None of the values below was calculated or measured; each is a machine-learned estimate of what the named method would yield. Some random noise has been added.

Going by surrogate HSE06, the Eb (energy cost of separating the pair) for neutral defects for interstitial vanadium next to copper on the germanium site in zinc-blende Si0.5Ge0.5 (an ordered alloy) should be about 1.9 eV.
For substitutional Ge on the Si site at the interface between V₃B₂ (relaxed from COD 1510850) and Si(001) (remark: an idealized interface), the surrogate r2SCAN bulk-to-interface transfer energy (dopant energy at the best interface site minus that in the semiconductor) is about -0.18 eV.
Note on the W_i defect at the Si(001) face beneath a layer of Pt₂Sn₃ (remark: an idealized interface): segregation energy (best interface site versus semiconductor bulk, negative values favour pile-up) with surrogate r2SCAN is -2.0 eV.
If surrogate HSE06 is used for the Mo$_{\mathrm{i}}$–Mo$_{\mathrm{i}}$ pair in bixbyite In$_{2}$O$_{3}$ (No. 206), the resulting binding energy (positive if they attract) (between neutral defects) is 1.84 eV.
The table lists the surrogate HSE06 binding energy of the complex (energy cost of separating the pair) for neutral pair from neutral constituents for Ga on a lattice site adjacent to Zn on a lattice site in diamond-cubic Ge (Fd$\bar{3}$m) as -0.02 eV.
